These calculated values have been blurred a little, so none is exact

Formula, Symmetry, Case, Theory, Energy gain upon Sc_Hf(0) + W_Hf(+2) → Sc_Hf–W_Hf(+2) [eV]
HfZrO4, Pc, "substitutional Sc on the Hf site and W substituting for Hf side by side, an ordered alloy", approximate HSE06, 0.37